Mn6V2Ge3IrPd3Pt [P63mc] was studied in ML-r²SCAN, where its incompressibility equals 133 GPa. Within ML-r2SCAN+rVV10, cubic LaRh₂(100) on cubic SiGe(110) (remark: this method failed a lab check) is found to have a work of interfacial separation of 3.3 J/m2. Within ML-r²SCAN, KVCl₂(PbCl₄)·H₂Cl [P2₁2₁2₁] is found to have an incompressibility of 13 GPa. Within ML-r2SCAN with HSE06's shift, amorphous Hf45Al43Ti12 oxide (remark: a learned potential made the glass; this method failed a lab check) is found to have an estimated Tauc gap of 4.3 eV. RbHoW₂O₈(221̄) surface [C2/c] (from the bulk band edges) was studied in ML-r²SCAN (remark: 4f levels left out), where its ionization potential (IP) equals 7.5 eV. Ba₂Au₃In [Fmmm] was studied in ML-GGA-PBEsol, where its rigidity modulus equals 14 GPa. GaAs/AlAs0.375Sb0.625 on InP(001) was studied in ML-HSE06 + SOC (remark: this method failed a lab check), where its conduction band step from GaAs to AlAs₀.₃₇₅Sb₀.₆₂₅ equals 0.6 eV. a-Si₂₈Te₅₇S₁₅ was studied in ML-r2SCAN+rVV10 (remark: a learned potential made the glass), where its Young's modulus (Y) equals 15 GPa. hexagonal Ti₂GaN(0001) on hexagonal Ca₅P₃O₁₂F(101̄1) was studied in ML-r2SCAN+rVV10 (remark: this method failed a lab check), where its work of interfacial separation equals 1.2 J/m2. cubic GaP(110) on trigonal B₂O₃(011̄1) was studied in ML-r2SCAN+rVV10 (remark: this method failed a lab check), where its work of interfacial separation equals 0.2 J/m2. Within ML-HSE06 + SOC, an In₀.₉₃₇₅Al₀.₀₆₂₅As₀.₉₃₇₅Sb₀.₀₆₂₅/ZnSe₁₋ₓTeₓ (x = 0.375) heterostructure, coherently strained to (110)-oriented GaSb (remark: this method failed a lab check) is found to have a conduction band step from In₀.₉₃₇₅Al₀.₀₆₂₅As₀.₉₃₇₅Sb₀.₀₆₂₅ to ZnSe₀.₆₂₅Te₀.₃₇₅ of 0.6 eV. Within ML-r2SCAN+rVV10, Rb₂PtBr₂Cl₄ [C2/m] is found to have a valence-band hole effective mass of 2.3 m0. amorphous Si64Sc36 oxide was studied in an ML model of a learned potential, where its mass per unit volume equals 2.7 g/cm³. A manganese-for-niobium substitution in KNb₃O₈ [Cmcm] was studied in ML-r2SCAN with HSE06 band edges (remark: further charges may be stable), where its (+1/0) donor level above the valence band equals 1.2 eV. Within ML-HSE, Ru2GaP [Cmcm] is found to have an estimated energy band gap of 0.0 eV. cubic TiC(100) on cubic Au(111) was studied in ML-r2SCAN+rVV10 (remark: this method failed a lab check), where its work of interfacial separation equals 1.8 J/m2. Within ML-r2SCAN+rVV10, Li₂BaGeTeSe₃ [Cm] is found to have an estimated energy band gap of 1.2 eV. Within ML-r²SCAN, ZrNiAl₂ [R3̄m] is found to have a plasma energy ħω_p of 3.2 eV. Within ML-r2SCAN+rVV10, H₁₃C₉N₁₀O₇ [P1̄] is found to have a CBM effective mass of 11 m0. glassy Si-Bi-Ti-K-O (cation ratio Si:Bi:Ti:K = 74:11:8:7) was studied in ML-r2SCAN with HSE06's shift (remark: a learned potential made the glass; this method failed a lab check), where its estimated Tauc gap equals 4.7 eV. Within ML-r2SCAN+rVV10 with HSE06 band edges, P-3m1 HfS2(0001) on P4/nmm CaHBr(001) is found to have a valence band step from CaHBr to HfS₂ of 0.4 eV. Within ML-r2SCAN with HSE06 band edges, the interface between ScCu and α-Ga₂O₃(0001) (remark: this method failed a lab check) is found to have an n-type Schottky barrier of -0.1 eV. Within ML-r2SCAN+rVV10 with HSE06 band edges, cubic Dy₂O₃(110) contacted by orthorhombic Fe₃C(110) (remark: this method failed a lab check; 4f levels left out) is found to have an n-type Schottky barrier of 1.8 eV. Within ML-r²SCAN, the crystalline Nb₃ZrN₄/amorphous ZrO₂ interface (remark: a learned potential made the glass; this method failed a lab check) is found to have an EWF of 3.6 eV. Within ML-r2SCAN+rVV10, Ca₅Al₂Sb₆ [Pbam] is found to have a rigidity modulus of 29 GPa. P42/nmc ZrO2(101) on P2/c ScNbO4(110), fit 2 was studied in ML-r2SCAN+rVV10 (remark: this method failed a lab check), where its work of interfacial separation equals 2.3 J/m2. Within ML-r2SCAN0, Rb₃ReO₅ [P2₁] is found to have an estimated energy band gap of 5.3 eV. Within ML-r2SCAN+rVV10 with HSE06 band edges, ML BiOI supported on IrO₂(110) (remark: this method failed a lab check) is found to have an n-type Schottky barrier of 0.0 eV. the Mg₃Sr/amorphous HfO₂ interface, with 2 O/nm² at the interface was studied in ML-r²SCAN (remark: a learned potential made the glass; this method failed a lab check), where its EWF equals 3.3 eV. Within ML-r²SCAN, Ta12Cr7CoNi16 [R-3m] is found to have a formation energy per atom of -0.2 eV per atom. a-(ZnO)₀.₆₅₅(In₂O₃)₀.₁₉(SnO₂)₀.₁₅₅ was studied in ML-r²SCAN (remark: a learned potential made the glass), where its ε_s equals 15. Within ML-r2SCAN with hybrid band edges, the amorphous Ga₀.₈Ti₀.₂O₁.₃₇N₀.₁₅/Si insulator-semiconductor interface (remark: a learned potential made the glass; this method failed a lab check) is found to have an electron barrier height of 0.1 eV.